Task: estimate the ML-r2SCAN result for the (130) face of Fe2ZnSi3 (Cmmm, orthorhombic).
Answer: work function 4.6 eV